Estimates, from a fitted model

# ML-estimated band gap [eV]; ML-estimated enthalpy of formation from the elements [eV per atom]; ML-estimated Young modulus [gigapascals]; ML-estimated shear modulus [GPa]
Zn₂SbAs₃: 0.75 -0.20 80 31.0
CsErCl₄: 6.80 -2.57 22.7 8.8
CeErO₃: 2.95 -3.91 174 66
Zn₂PtS₄: 1.47 -0.67 78 30.5
Zn₄.₇MnSn₀.₃O₇: 2.59 -1.84 140 52
Sr3LiCo2O9: 0.96 -2.03 106 42.3
GaSe0.29Te0.71: 1.58 -0.62 42.5 16.9
SrNi₂O₃: 1.97 -1.81 142 54
KBi₃Se₅: 0.48 -0.51 41.5 16.5
Tl₃Nb₂GeSe₁₁: 1.23 -0.52 29.7 11.6
Er₂HgTe₄: 0.75 -1.15 45.3 17.3
Ag2In2Ge0.5Si0.5Se6: 1.64 -0.48 40.8 15.7
Te₃SiAg₂: 0.88 -0.13 33.6 12.1
Pb₂.₄Ir₀.₆O₄: 0.57 -1.07 76 29.0
tetragonal PtSe₀.₉₄S₀.₀₆ (P4₂/mmc, tetragonal): 0.82 -0.34 76 29.5
Gd₃VS₇: 1.32 -1.88 88 35.3